Fe(110) on LaScO3(100) (orthorhombic perovskite structure) by ML-r2SCAN+rVV10 with HSE06 band edges -> electron barrier 1.88 eV
Rb5AgSb2 (P63/mmc, No. 194) by ML-r2SCAN+rVV10 -> predicted band gap 0.77 eV
MnCu5Al6 (Immm, No. 71) by ML-HSE -> predicted band gap 0.00 eV
amorphous SiO2/HfO2 with an oxide layer of 75% Al and 25% Ge by ML-r²SCAN (remark: a learned potential made the glass; this method failed a lab check; the HfO2 is largely crystalline) -> threshold shift 0.176 V
TaMn4Nb7S3O21 (Pbam, No. 55), interstitial Mn diffusion, ion charge: 2, path: the easiest by ML-HSE06 on a learned potential's paths -> migration barrier 1.71 eV
cubic ZnTe(110)/rhombohedral CdCN2(01-12) interface by ML-r2SCAN+rVV10 (remark: this method failed a lab check) -> work of separation 0.41 J/m²
orthorhombic RbO(001)/mullite-type Bi2Al4O9(010) stack by ML-r2SCAN+rVV10 with HSE06 band edges -> valence offset (film less substrate) 2.60 eV
NiSi on GaAs(001) by ML-r²SCAN -> interface energy 1.41 J/m²
amorphous Zr47Fe43Ba10 oxide by ML-r²SCAN (remark: a learned potential made the glass) -> static dielectric constant 18.8
CuMg2InSe4 (I-42m, No. 121), Mg on the Cu site by ML-HSE (remark: further charges may be stable) -> transition level above valence band (+1/0) 1.81 eV
V3Ta4O12 (R3, No. 146), neutral vacant O site, O-rich growth conditions by ML-r²SCAN -> defect formation energy 5.88 eV
NaFeO2 (P63mc), (11-21) surface by ML-r²SCAN -> surface energy 0.94 J/m2